These calculated values have been blurred a little, so none is exact.

Property: E(d = 4.3 Å) − E(nearest pair) for q = +3 (lowest found); system: a Si–vacancy defect pair (SiIn–VO) in bixbyite indium sesquioxide (Ia-3); approximate r²SCAN value: 1.3 eV.
Checked the approximate r2SCAN+rVV10 with HSE06 band edges conduction band offset (top layer relative to the bottom layer) for a vertical SnS2/Bi2Se3 heterostructure of monolayers and got 0.52 eV.
Estimated transition level ε(+1/+2) measured from the VBM for a Mg–Y defect pair (MgZr–YZr) in monoclinic zirconium oxide (remark: the host may rearrange around Mg_Zr–Y_Zr(+2); the host may rearrange around Mg_Zr–Y_Zr(+1)) (approximate HSE06): about 0.4 eV.
Next is a La–Mg defect pair (LaZr–MgZr) in monoclinic zirconium oxide (remark: the host may rearrange around La_Zr–Mg_Zr(-1)), where approximate PBE0 puts the transition level ε(−3/−1) measured from the VBM at 2.13 eV.
The table lists the approximate r²SCAN binding energy E_b (> 0 is attractive) for N_O⁻¹ + H_i⁺¹ → (N_O-H_i)⁰ for a N–H defect pair (N_O–H_i) in theta-aluminium oxide as 2.37 eV.
Density functional theory with approximate HSE06 puts the energy change on moving the impurity from the main interface site to the Ga site in the bulk of Al0.25Ga0.75N for Fe in place of Al or Ga at the interface of Al0.25Ga0.75N on GaN(0001) (2.85×10¹⁴ per cm²) at 0.0 eV.
If you need the metastable transition level ε(−2/−1) measured from the VBM for a N–N defect pair (NO–NO) in cubic yttrium(III) oxide, approximate r²SCAN gives 2.6 eV.
Evaluating the conduction band offset (second layer relative to the first layer) for the interface of CdS0.125Te0.875 with Cd0.75Mg0.25Te (substrate: CdS0.125Te0.875(001)) with approximate HSE06 with spin–orbit coupling gives 0.24 eV.
[approximate HSE06 (VASP, on a learned potential's structure, coarse mesh)] The segregation energy normalized by the number of defects for a Σ = 11 (113) grain boundary in copper modeled in a 3-fold cell with an interstitial carbon impurity at site 1 is about -0.7 eV.
For reference, the approximate HSE06 transition level ε(+1/+2) measured from the VBM for an Y–Y defect pair (YAl–YAl) in α-aluminium oxide is about 0.35 eV.
The approximate r2SCAN+rVV10 with HSE06 band edges data give the conduction band offset (top layer relative to the bottom layer) for a vertical Cu2WS4/GaGeTe heterostructure of monolayers as -0.3 eV.
Here the site energy w.r.t. the main interface site (substitutional, 1st Ge atomic layer) for the GaAs/Ge(110) heterojunction with Pb replacing an interfacial Ge atom (at a coverage of 1.46 × 10¹⁴ atoms cm⁻²) is given by approximate HSE06 as 0.02 eV.
Q: What is the approximate r²SCAN interfacial segregation energy (Si bulk reference) for aluminum occupying Ge or Si lattice sites at the interface of germanium on (110)-oriented silicon (at a coverage of 0.8 × 10¹⁴ atoms cm⁻²)? A: about -0.5 eV.
The approximate HSE06 result for the energy to move the dopant from the germanium interior to the Si0.5Ge0.5 interior of P in place of Ge or Si at the interface of Si0.5Ge0.5 on Ge(001) (1.55×10¹⁴ per cm²) (remark: the alloy is an ordered stand-in) is -0.31 eV.
The predicted metastable transition level ε(+1/+2) measured down from the CBM for a C–Zn defect pair (CN–ZnAl) in w-aluminium nitride, using approximate HSE06, is about 3.96 eV.
At the approximate HSE06 level, the change in ΔE_v and ΔE_c (Si0.5Ge0.5 − Si) for Pb_Ge or Pb_Si at the Si0.5Ge0.5/Si(110) interface (at a coverage of 1.19 × 10¹⁴ atoms cm⁻²) (remark: the alloy is an ordered stand-in) is about -0.02 eV.
Note that the approximate r2SCAN+rVV10 with HSE06 band edges Schottky barrier height for electrons for Pm-3m LaSn3(100) on R-3c Cr2O3(10-11) (remark: this method failed a lab check: a barrier's change between two metals on one substrate) is about 1.7 eV.
The approximate r²SCAN number for the energy to transfer the dopant from the Al0.5Ga0.5As interior to the interface of magnesium sitting on aluminum or gallium sites where the Al0.5Ga0.5As layer meets the underlying GaAs(001) (at a coverage of 0.78 × 10¹⁴ atoms cm⁻²) is 0.0 eV.
